formula; space group; system; method; remark; result
Cs3GePb9I2Br23; Cm; -; ML-r²SCAN+rVV10 shifted to the HSE06 gap; -; direct contribution to the absorption coefficient at 589 nm 0.0 per μm
CaZrAl6; Pmm2; -; ML-r2SCAN meta-GGA; -; ρ0λ product 19.3 ×10⁻¹⁶ Ω m²
PbPtMgCl6; P21/c; -; ML-r²SCAN+rVV10 and r²SCAN; -; average LO phonon energy 21.8 meV
Ni5Zr4Sc; P4/mmm; -; ML-r2SCAN meta-GGA; -; interband part of Im ε(ω) at a photon energy of 1.25 eV 15.8
MnAg6GeS8; F-43m; -; ML-r2SCAN meta-GGA; -; reflectance (λ = 450 nm) 24.3 %
MnRbBrCl2; R-3m; -; ML-r²SCAN+U; -; gap to the next-higher conduction band in the same spin channel 0.03 eV
ScLiCs2Sb2; Ibam; -; ML-r²SCAN+rVV10; -; electron effective mass along the c axis 0.74 m_0
TiN (001) on a NiSi2 (111) substrate; -; -; ML-r²SCAN+rVV10; this method failed a lab check; equilibrium contact angle 96 degrees
Mg3LaMn2Mo2O12; P1; at 300 K; ML-r²SCAN+U; -; thermal diffusivity of the lattice 1.32 mm²/s
AlOs3Ge2; P4/mmm; -; ML-r2SCAN meta-GGA; -; interband part of Im ε(ω) at a photon energy of 0.5 eV 21.5
Ag4SP10; R3m; -; ML-r2SCAN meta-GGA; -; estimated Eg^SOC 0.61 eV
Mo7CuFeTa8S3; P-3m1; -; ML-r2SCAN meta-GGA; -; reflectance (λ = 650 nm) 56.9 %
MoW2FeO8; P2/c; -; ML-r²SCAN+U; -; elastic stiffness constant C44 66.6 GPa
ZnNi3Sr2As4; P-4m2; -; ML-r2SCAN meta-GGA; -; tensile modulus 118 GPa
MnMgCa2O5; Cmc21; -; ML-r²SCAN+U; -; κL,min 1.68 W/(m K)
Bi21Fe3InMg7Ba14As28; P63mc; -; ML-r2SCAN meta-GGA; -; 700–1350 nm absorption cross section per volume of a sphere in water in the small-particle limit 4.04 μm²/μm³
In3NiMg3Ge2; P-62m; -; ML-r2SCAN meta-GGA; -; 400–700 nm absorption cross section per volume of a sphere in water in the small-particle limit 8.91 μm²/μm³
Ca(SbH3)2(CH4)2; Pbcn; -; ML-r²SCAN+rVV10 and r²SCAN; -; average LO phonon energy 29.3 meV
IrEr2Nd; Amm2; -; ML-r2SCAN meta-GGA; 4f moments left out; log-log slope of magnetic moment versus volume 1.51
RbNaPb2As2; P3m1; -; ML-HSE06 hybrid DFT; -; electronic contribution to the polarizability 31.1 Å³ per formula unit
Sc3Th5; P4/mmm; -; ML-r2SCAN meta-GGA; -; energy of formation including the spin-orbit interaction 0.03 eV per atom
ZnMg6RhSr2; C2/m; -; ML-r2SCAN meta-GGA; -; reflectance (λ = 650 nm) 63.7 %
MnGeF6; P-1; 300 K; ML-r²SCAN+U; -; lattice thermal conductivity κl in the c direction 4.2 W/(m K)
ZnPtRuAg; Amm2; -; ML-r2SCAN meta-GGA; -; interband part of Im ε(ω) at a photon energy of 1 eV 42.2
PdWTa2; P4/nmm; -; ML-r2SCAN meta-GGA; -; interband part of Im ε(ω) at a photon energy of 1.5 eV 29.1
C2H8Li2N8Cl8; C2/c; -; ML-r²SCAN+rVV10 shifted to the HSE06 gap; -; direct contribution to the absorption coefficient at 589 nm 0.0 per μm
In4Ag8Y; Pna21; -; ML-r2SCAN meta-GGA; -; interband part of Im ε(ω) at a photon energy of 1.5 eV 29.1
Ga2RhTa; P4/mmm; -; ML-r2SCAN meta-GGA; -; product of resistivity and electron mean free path along the least favourable axis 15.8 ×10⁻¹⁶ Ω m²
Sn2NiSc8; Immm; -; ML-r2SCAN meta-GGA; -; figure of merit ρλ along the optimal transport axis 20.4 ×10⁻¹⁶ Ω m²
BiErBr6; Amm2; -; ML-r²SCAN+rVV10; 4f moments left out; net magnetic moment μ 0.000 μB per atom
Co2Sc2Ge; C2/c; -; ML-r2SCAN meta-GGA; -; root-mean-square Fermi velocity 2.25 ×10⁵ m/s
Sb2OTe4Cl10; P-1; -; ML-r²SCAN+rVV10; -; density ρ 3.73 g/cc